Approximate values from a learned model for possibly hypothetical materials.

We ran ML-r2SCAN+rVV10 shifted to the HSE06 gap on AcBr2F [R3m] and found that its direct optical absorption coefficient α at λ = 589 nm is 0.0 per μm.
When Pa2MgO6 [R3] is calculated with ML-r2SCAN shifted to the HSE06 gap, the direct optical absorption coefficient α at λ = 589 nm is 0.0 per μm.
We ran ML-r2SCAN shifted to the HSE06 gap on CeCd(PO4)2 [I-4m2] and found that its direct optical absorption coefficient α at λ = 589 nm is 0.0 per μm.
We ran ML-r2SCAN+rVV10 shifted to the HSE06 gap on Rb3SbAsBr3 [P21/m] and found that its direct optical absorption coefficient α at λ = 589 nm is 0.4 per μm.
When BaEuF5 [C2/c] is calculated with ML-r2SCAN shifted to the HSE06 gap with spin–orbit coupling, the direct optical absorption coefficient α at λ = 589 nm is 0.0 per μm.
When Sn3CeN5 [P212121] is calculated with ML-r2SCAN shifted to the HSE06 gap, the direct optical absorption coefficient α at λ = 589 nm is 2.9 per μm.
When Li3Al10B5H6O27 [I4/mcm] is calculated with ML-r2SCAN shifted to the HSE06 gap, the direct optical absorption coefficient α at λ = 589 nm is 0.0 per μm.
When sodium beryllate (Na2BeO2) [Ibam] is calculated with ML-r2SCAN shifted to the HSE06 gap, the direct optical absorption coefficient α at λ = 589 nm is 0.0 per μm.
When LaFe2O4(OH) [P31] is calculated with ML-r2SCAN shifted to the HSE06 gap with spin–orbit coupling, the direct optical absorption coefficient α at λ = 589 nm is 0.1 per μm.
We ran ML-r2SCAN+rVV10 shifted to the HSE06 gap on Cs6MgTl8Cl24 [Im-3m] and found that its direct optical absorption coefficient α at λ = 589 nm is 3.5 per μm.
We ran ML-r2SCAN shifted to the HSE06 gap on RbAlTiO4 [Imm2] and found that its direct optical absorption coefficient α at λ = 589 nm is 0.0 per μm.
When MnRh2Sb2P6O24 [P21/c] is calculated with ML-r2SCAN+U shifted to the HSE06 gap, the direct optical absorption coefficient α at λ = 589 nm is 0.1 per μm.